Calculated results with some random noise added

One P atom in place of a host Si atom directly beside substitutional C on the N site in β-Si3N4 in P63/m was studied in approximate HSE06, where its energy lowering upon pairing, C_N(+1) + P_Si(+1) → C_N–P_Si(+2) equals -0.21 eV.
A complex of zirconium replacing a hafnium atom and a V_Hf vacancy in monoclinic HfO2 was studied in approximate HSE06 (remark: the host may rearrange around Zr_Hf–v_Hf(-1); Zr_Hf–v_Hf(-4) may not be converged), where its transition level for -1/-4 relative to the VBM equals 1.83 eV.
Interstitial Ge in charge state 0 in Si2N2O in Cmc21 (orthorhombic) was studied in approximate HSE06, where its migration energy (along [0 0 1]) equals 0.35 eV.
The S_O-Na_i pair in alpha-quartz SiO2 in P3221 was studied in approximate HSE06, where its complex binding energy, S_O(0) + Na_i(0) → S_O–Na_i(0) equals 0.55 eV.
As on B's site next to C on As's site in zinc-blende BAs was studied in approximate HSE06 (remark: As_B–C_As(0) can rearrange into a lower defect; As_B–C_As can rearrange into a lower defect), where its binding energy (positive if they attract) (As_B(+1) + C_As(-1) → As_B–C_As(0)) equals 1.51 eV.
The 1NN complex of the H_i defect with Ga on the Al sublattice in sapphire (Al2O3) was studied in approximate HSE06 (remark: some electrons of Ga_Al–H_i(-2) may be the host's own), where its binding energy for Ga_Al(-1) + H_i(-1) → Ga_Al–H_i(-2) equals 0.41 eV.
Within approximate HSE06, Br_i in the -1 charge state in SiC in P63mc (4H) is found to have a long-range migration barrier (within the (0 0 1) plane) of 0.9 eV.
Si atom at an interstitial site carrying total charge +4 in TiO2 in P42/mnm (rutile) was studied in approximate r2SCAN, where its diffusion barrier (along [0 0 1]) equals 0.52 eV.
Within approximate r2SCAN, Te_Ge–V_Ge pair in charge state -2 in Ge in Fd-3m (diamond-cubic) is found to have a kinetic barrier to long-range diffusion (in all three dimensions) of 1.46 eV.
The O vacancy paired with Y on the La sublattice at nearest-neighbour distance in hexagonal La2O3 was studied in approximate HSE06, where its position of the +1/0 level above the VBM equals 4.6 eV.
One Sc atom in place of a host Zr atom directly beside the Mg-on-Zr substitution in monoclinic ZrO2 was studied in approximate HSE06, where its E(-1/-3) − E_VBM equals 1.53 eV.
Within approximate HSE06, a complex of an interstitial N atom and the O_N substitutional defect at nearest-neighbour separation in hexagonal GaN (remark: the host may rearrange around O_N–N_i(+1)) is found to have a transition level below conduction band (+1/0) of 1.76 eV.
Within approximate HSE06, Si occupying one Ge site directly beside a single Hf atom replacing Ge in quartz-type GeO2 is found to have a binding energy (positive if they attract) (between neutral defects) of 0.07 eV.
The Ta_Mo substitutional defect directly beside the V_Mo defect in molybdenite (MoS2) in P63/mmc was studied in approximate HSE06, where its stabilization energy of the pair in Ta_Mo(-1) + v_Mo(0) + h⁺ → Ta_Mo–v_Mo(0) equals 0.59 eV.
Ga in place of one Si atom next to a S atom occupying a Si site in diamond cubic Si was studied in approximate HSE06, where its binding energy at E_F = mid-gap equals 1.34 eV.
Within approximate HSE06, one Hf atom in place of a host Ga atom directly beside the Ti_Ga substitutional defect in beta-Ga2O3 is found to have a binding energy of the neutral pair of 0.8 eV.
Within approximate HSE06, interstitial Fe, q = +1 in Sc2O3 (bixbyite, unpaired electrons: 3) is found to have a long-range migration barrier (in all three dimensions) of 1.8 eV.
An As_Te substitution beside As on the Te site in zinc-blende CdTe in F-43m was studied in approximate HSE06, where its energy gain upon As_Te(-1) + As_Te(-1) → As_Te–As_Te(-2) equals 0.32 eV.
H atom at an interstitial site carrying total charge -1 in zinc-blende ZnTe was studied in approximate r2SCAN, where its long-range migration barrier (in all three dimensions) equals 0.97 eV.
The nearest-neighbour pair of substitutional As on the Ga site and the Si_Ga substitutional defect in zinc-blende GaAs in F-43m was studied in approximate HSE06, where its +3/+2 level, VBM-referenced equals 0.41 eV.
Within approximate HSE06, the Ta_Hf-Y_Zr pair in HfZrO4 in Pc (an ordered alloy) (remark: some electrons of Ta_Hf–Y_Zr(-5) may be the host's own; Ta_Hf–Y_Zr(-5) may not be converged; some electrons of Ta_Hf(-4) may be the host's own) is found to have a binding energy at E_F = the conduction band's bottom of -0.41 eV.
Within approximate HSE06, a F_i interstitial beside the Si vacancy in zinc-blende SiGe in F-43m (an ordered alloy) (remark: v_Si–F_i(+1) can rearrange into a lower defect; F_i(+1) can rearrange into a lower defect; F_i can rearrange into a lower defect) is found to have a complex binding energy with E_F at the valence band's top of 1.65 eV.
Within approximate HSE06, the Al_Si-Si_Hf pair in hafnon, HfSiO4 (remark: Al_Si–Si_Hf can rearrange into a lower defect) is found to have a fixed-charge binding energy (q = 0) of 0.92 eV.
Within approximate HSE06, silicon substituting for gallium beside nitrogen in place of one oxygen atom in crystalline InGaZnO4, with Ga and Zn ordered in rows is found to have a fixed-charge binding energy (q = +2) of -0.11 eV.
Within approximate HSE06, the Zr_Y-V_O complex in bixbyite Y2O3 is found to have a binding energy of the neutral pair of 0.33 eV.
Within approximate HSE06, a vacancy left by a missing Zn atom with In occupying one Zn site as its nearest neighbour in wurtzite ZnO is found to have a position of the 0/-1 level above the VBM of 1.08 eV.
F in interstitial configuration carrying total charge +1 in BeO (wurtzite) was studied in approximate r2SCAN (remark: At the highest saddle the closed shell isn't the lowest electronic state), where its rate-limiting migration barrier (in all three dimensions) equals 2.01 eV.
Within approximate HSE06, P substituting for Si paired with a missing O atom in zircon, ZrSiO4 is found to have a thermodynamic +1/0 level above the valence band of 4.88 eV.
The C_S-Nb_W pair in bulk 2H-WS2 was studied in approximate HSE06, where its energy lowering upon pairing, C_S(0) + Nb_W(-1) → C_S–Nb_W(-1) equals -0.01 eV.
Within approximate HSE06, substitutional Zr on the In sublattice beside Mg on the In site in bixbyite In2O3 is found to have a neutral complex dissociation energy of 2.48 eV.
Within approximate r2SCAN, interstitial H carrying total charge +1 in InP (zinc-blende) is found to have a long-range migration barrier (in all three dimensions) of 0.64 eV.